Compound	Functional	Specific interfacial energy [J/m²]
Sc$_{3}$CoC$_{4}$ contact to c-BN (001)	ML-r2SCAN meta-GGA	2.41
NbH$_{2}$ contact to Si (111), with segregated Se	ML-r2SCAN meta-GGA	0.74
AuGa$_{2}$ contact to N-terminated diamond (110)	ML-r2SCAN meta-GGA	4.98
SrSi contact to O-terminated diamond (100)	ML-r2SCAN meta-GGA	-4.04
Na on BP(001)	ML-r2SCAN meta-GGA	0.21
Ti$_{3}$Rh$_{5}$ contact to O-terminated diamond (100)	ML-r2SCAN meta-GGA	-3.46
ReB$_{2}$ contact to AlSb (110)	ML-r2SCAN meta-GGA	2.40
PtZn contact to GaN (000$\bar{1}$)	ML-r2SCAN meta-GGA	1.45
Ti$_{3}$AlC$_{2}$ contact to Si (110), with segregated Ba	ML-r2SCAN meta-GGA	-0.74
HfRh contact to InGaAs$_{2}$ (001)	ML-r2SCAN meta-GGA	0.41
Nb4N5 on AlAs(110)	ML-r2SCAN meta-GGA	1.53
YIr contact to InAlAs$_{2}$ (001)	ML-r2SCAN meta-GGA	-0.26
MoN contact to N-terminated diamond (100)	ML-r2SCAN meta-GGA	-0.35
Yb on GaN(000-1)	ML-r2SCAN meta-GGA	-0.03
Y5Ge3 on Si(001), with segregated Ga	ML-r2SCAN meta-GGA	0.11
Zr$_{2}$Pd contact to InGaAs$_{2}$ (001)	ML-r2SCAN meta-GGA	-0.47
ScRh contact to diamond (111)	ML-r2SCAN meta-GGA	2.98
NbPd$_{3}$ contact to AlSb (001)	ML-r2SCAN meta-GGA	-0.05
LaPd$_{3}$ contact to Si (110)	ML-r2SCAN meta-GGA	-0.13
YNi contact to ZnS (001)	ML-r2SCAN meta-GGA	-1.82
Er$_{5}$Si$_{3}$ contact to Si (100), with segregated Ag	ML-r2SCAN meta-GGA	0.57
Nb3In on Ga2AsP(001)	ML-r2SCAN meta-GGA	0.31
Fe contact to α-Ga$_{2}$O$_{3}$ (0001)	ML-r2SCAN meta-GGA	3.31
NiGe on ZnTe(001)	ML-r2SCAN meta-GGA	1.24
TiIr on Si(001), with segregated Ga	ML-r2SCAN meta-GGA	0.63
V$_{2}$C contact to InGaAs$_{2}$ (001)	ML-r2SCAN meta-GGA	1.29
Mo$_{5}$Si$_{3}$ contact to In$_{2}$AsP (110)	ML-r2SCAN meta-GGA	1.48
TiAl$_{3}$ contact to Si (110)	ML-r2SCAN meta-GGA	1.01
YSn$_{3}$ contact to SiGe (100)	ML-r2SCAN meta-GGA	0.35
WNi4 on BP(001)	ML-r2SCAN meta-GGA	1.13
LaZn$_{4}$ contact to c-BN (110)	ML-r2SCAN meta-GGA	3.18
Nb$_{3}$Ge contact to Cd$_{2}$SeTe (001)	ML-r2SCAN meta-GGA	0.47